# Estimates from a network trained on simulations for possibly hypothetical materials

1. Mo₃Cu₆Ta₆C₄ [P4/mmm]: ML-r²SCAN Fermi velocity v_F (rms) 3.64 ×10⁵ m/s
2. Sr6CuAg [Amm2]: ML-r²SCAN Fermi velocity v_F (rms) 3.36 ×10⁵ m/s
3. SnCr₁₀TeO₂₀ [P4/mmm]: ML-r2SCAN+U Fermi velocity v_F (rms) 1.06 ×10⁵ m/s
4. Pt2VIn [P4/mmm]: ML-r²SCAN Fermi velocity v_F (rms) 3.94 ×10⁵ m/s
5. Y3Ta2TiRu6 [C2/m]: ML-r²SCAN Fermi velocity v_F (rms) 6.25 ×10⁵ m/s
6. InCuSc₂ [P4/mmm]: ML-r²SCAN Fermi velocity v_F (rms) 4.47 ×10⁵ m/s
7. Pd₈Ni₂Al₇Zr₇ [Pmmm]: ML-r²SCAN Fermi velocity v_F (rms) 3.11 ×10⁵ m/s
8. Ga₃Zr₂Mg₃Hf₄N₆ [P4/mmm]: ML-r²SCAN Fermi velocity v_F (rms) 6.86 ×10⁵ m/s
9. TiSc₇Sm₇CaAs₁₆ [P3]: ML-r²SCAN Fermi velocity v_F (rms) 5.02 ×10⁵ m/s
10. InPt₂Mg₆ [Immm]: ML-r²SCAN Fermi velocity v_F (rms) 6.40 ×10⁵ m/s
11. Pd₂Ir₃La₂B₄ [Fmmm]: ML-r²SCAN Fermi velocity v_F (rms) 3.50 ×10⁵ m/s
12. Ag₃SrBa₅ [P2/m]: ML-r²SCAN Fermi velocity v_F (rms) 2.69 ×10⁵ m/s
13. RuDyAsO [P4/nmm]: ML-r²SCAN Fermi velocity v_F (rms) 4.63 ×10⁵ m/s
14. Pt₆RhCr₂ [Fmmm]: ML-r²SCAN Fermi velocity v_F (rms) 3.06 ×10⁵ m/s
15. Ni₃Hf [R3̄m]: ML-r²SCAN Fermi velocity v_F (rms) 3.40 ×10⁵ m/s
16. Mg4Ru2Sn5 [P2/m]: ML-r²SCAN Fermi velocity v_F (rms) 6.10 ×10⁵ m/s
17. CuRu₁₂Au₃ [P4/mmm]: ML-r²SCAN Fermi velocity v_F (rms) 3.92 ×10⁵ m/s
18. Hf2RhZn [P4/mmm]: ML-r²SCAN Fermi velocity v_F (rms) 4.59 ×10⁵ m/s
19. Ca2SbN2Se2 [C2/m]: ML-r²SCAN Fermi velocity v_F (rms) 4.17 ×10⁵ m/s
20. Nb₃MnS₈ [P6₃mc]: ML-r²SCAN Fermi velocity v_F (rms) 2.15 ×10⁵ m/s
21. Sn₃PdIr₄Y₂ [P4̄m2]: ML-r²SCAN Fermi velocity v_F (rms) 3.82 ×10⁵ m/s
22. PtBi₃Ag₂Cu₂La₂ [Amm2]: ML-r²SCAN Fermi velocity v_F (rms) 5.41 ×10⁵ m/s
23. IrNb₆Ge₂ [R32]: ML-r²SCAN Fermi velocity v_F (rms) 2.53 ×10⁵ m/s
24. Ba₄GeSbC₇ [Fmmm]: ML-r²SCAN Fermi velocity v_F (rms) 3.83 ×10⁵ m/s